Values estimated by a neural network for real and hypothetical materials (not first-principles results):

## Ge/Si0.875Ge0.125 on GaAs(110)
ML-HSE06+SOC results
remark: this method failed a lab check
Ec(Si0.875Ge0.125) - Ec(Ge): -0.4 eV

## junction between In0.5Al0.375Ga0.125As and GaP0.375Sb0.625, strained to Zn0.8125Mg0.1875Te (001)
ML-HSE06+SOC results
remark: this method failed a lab check
Ec(GaP0.375Sb0.625) - Ec(In0.5Al0.375Ga0.125As): 0.2 eV

## junction between Al0.5Ga0.5As and AlP, strained to GaAs0.5P0.5 (001)
ML-HSE06+SOC results
remark: this method failed a lab check
Ec(AlP) - Ec(Al0.5Ga0.5As): -0.6 eV

## junction between In0.5625Ga0.4375As0.3125P0.6875 and In0.5Al0.5As0.75Sb0.25, strained to InP (001)
ML-HSE06+SOC results
remark: this method failed a lab check
Ec(In0.5Al0.5As0.75Sb0.25) - Ec(In0.5625Ga0.4375As0.3125P0.6875): 0.3 eV

## junction between In0.8125Ga0.1875As0.6875P0.3125 and Al0.6875Ga0.3125As0.4375Sb0.5625, strained to InP (001)
ML-HSE06+SOC results
remark: this method failed a lab check
Ec(Al0.6875Ga0.3125As0.4375Sb0.5625) - Ec(In0.8125Ga0.1875As0.6875P0.3125): 1.0 eV

## junction between In0.9375Ga0.0625As and In0.625Al0.375As0.25P0.75, strained to GaSb (001)
ML-HSE06+SOC results
remark: this method failed a lab check
Ec(In0.625Al0.375As0.25P0.75) - Ec(In0.9375Ga0.0625As): 0.8 eV

## AlSb/GaAs0.5625Sb0.4375 on GaAs(001)
ML-HSE06+SOC results
remark: this method failed a lab check
Ec(GaAs0.5625Sb0.4375) - Ec(AlSb): 0.2 eV

## junction between In0.1875Ga0.8125P and In0.3125Ga0.6875As0.0625P0.9375, strained to GaAs0.1875P0.8125 (001)
ML-HSE06+SOC results
remark: this method failed a lab check
Ec(In0.3125Ga0.6875As0.0625P0.9375) - Ec(In0.1875Ga0.8125P): 0.0 eV

## junction between In0.25Ga0.75As and Ge, strained to GaAs (001)
ML-HSE06+SOC results
remark: this method failed a lab check
Ec(Ge) - Ec(In0.25Ga0.75As): 0.2 eV

## junction between In0.9375Al0.0625As and AlAs0.375Sb0.625, strained to InP (001)
ML-HSE06+SOC results
remark: this method failed a lab check
Ec(AlAs0.375Sb0.625) - Ec(In0.9375Al0.0625As): 1.0 eV

## junction between Si0.84375Ge0.125Sn0.03125 and Si0.1875Ge0.8125, strained to Ge0.875Sn0.125 (110)
ML-HSE06+SOC results
remark: this method failed a lab check
Ec(Si0.1875Ge0.8125) - Ec(Si0.84375Ge0.125Sn0.03125): 0.2 eV

## junction between In0.5Ga0.5As and In0.25Al0.25Ga0.5As0.4375Sb0.5625, strained to InP (001)
ML-HSE06+SOC results
remark: this method failed a lab check
Ec(In0.25Al0.25Ga0.5As0.4375Sb0.5625) - Ec(In0.5Ga0.5As): 0.7 eV

## junction between Al0.5Ga0.5N and In0.0625Ga0.9375N, strained to Al0.1875Ga0.8125N (10−10)
ML-HSE06+SOC results
remark: this method failed a lab check
Ec(In0.0625Ga0.9375N) - Ec(Al0.5Ga0.5N): -0.7 eV

## In0.25Al0.625Ga0.125Sb/Al0.8125Ga0.1875As0.625P0.375 on In0.3125Al0.6875As(001)
ML-HSE06+SOC results
remark: this method failed a lab check
Ec(Al0.8125Ga0.1875As0.625P0.375) - Ec(In0.25Al0.625Ga0.125Sb): -0.2 eV

## junction between GaAs0.5625Sb0.4375 and In0.4375Al0.5625As, strained to InP (001)
ML-HSE06+SOC results
remark: this method failed a lab check
Ec(In0.4375Al0.5625As) - Ec(GaAs0.5625Sb0.4375): 0.2 eV

## Cd0.375Mg0.625S0.1875Te0.8125/ZnS on MgS0.125Te0.875(001)
ML-HSE06+SOC results
remark: this method failed a lab check
Ec(ZnS) - Ec(Cd0.375Mg0.625S0.1875Te0.8125): -0.7 eV

## junction between In0.5Al0.5As0.8125Sb0.1875 and AlSb, strained to InP (001)
ML-HSE06+SOC results
remark: this method failed a lab check
Ec(AlSb) - Ec(In0.5Al0.5As0.8125Sb0.1875): 0.4 eV

## In0.6875Al0.3125As/In0.3125Al0.6875As on In0.625Al0.375As(001)
ML-HSE06+SOC results
remark: this method failed a lab check
Ec(In0.3125Al0.6875As) - Ec(In0.6875Al0.3125As): 0.5 eV

## junction between In0.3125Ga0.6875As0.75P0.25 and GaAs0.9375P0.0625, strained to GaAs (001)
ML-HSE06+SOC results
remark: this method failed a lab check
Ec(GaAs0.9375P0.0625) - Ec(In0.3125Ga0.6875As0.75P0.25): 0.2 eV

## junction between In0.9375Ga0.0625As and InP, strained to GaSb (110)
ML-HSE06+SOC results
remark: this method failed a lab check
Ec(InP) - Ec(In0.9375Ga0.0625As): 0.3 eV

## junction between In0.375Al0.625P and AlAs0.5625Sb0.4375, strained to GaAs (001)
ML-HSE06+SOC results
remark: this method failed a lab check
Ec(AlAs0.5625Sb0.4375) - Ec(In0.375Al0.625P): 0.0 eV

## junction between In0.3125Al0.6875Sb and In0.3125Ga0.6875Sb, strained to In0.3125Ga0.6875Sb (001)
ML-HSE06+SOC results
remark: this method failed a lab check
Ec(In0.3125Ga0.6875Sb) - Ec(In0.3125Al0.6875Sb): -0.8 eV

## junction between In0.25Ga0.75As0.75Sb0.25 and In0.5625Al0.125Ga0.3125As, strained to InP (001)
ML-HSE06+SOC results
remark: this method failed a lab check
Ec(In0.5625Al0.125Ga0.3125As) - Ec(In0.25Ga0.75As0.75Sb0.25): -0.1 eV

## junction between CdS and Hg0.25Mg0.75S0.9375Te0.0625, strained to GaAs (001)
ML-HSE06+SOC results
remark: this method failed a lab check
Ec(Hg0.25Mg0.75S0.9375Te0.0625) - Ec(CdS): 0.4 eV